Estimated by a model fitted to DFT

| formula | method | remark | W_sep [J m-2] |
|---|---|---|---|
| K(110) on TaN(10−10) (tungsten carbide structure) | ML-predicted r2SCAN+rVV10 | this method has passed no lab check, and failed one on pairs that react | 1.2 |
| Pm-3m KMgF3(100) on Pnma Sr2Si(001) | ML-predicted r2SCAN+rVV10 | - | 0.7 |
| Pnma TiB(001) on I41/amd Mo2N(001) | ML-predicted r2SCAN+rVV10 | - | 5.5 |
| F-43m ZnS(110) on P-4m2 Ga2AsP(100) [zincblende (110)] | ML-predicted r2SCAN+rVV10 | - | 1.6 |
| hexagonal TiSe (10-10) on C15 LuIr2 (110) | ML-predicted r2SCAN+rVV10 | - | 2.8 |
| CoAl(110) on RuB2(210) (ruthenium diboride structure) | ML-predicted r2SCAN+rVV10 | this method has passed no lab check, and failed one on pairs that react | 3.7 |
| P-3m1 SnSe2(0001) on Cmc21 Ag2GeS3(010) | ML-predicted r2SCAN+rVV10 | - | 0.3 |
| Sr (111)/HfN (001) | ML-predicted r2SCAN+rVV10 | this method has passed no lab check, and failed one on pairs that react | 1.1 |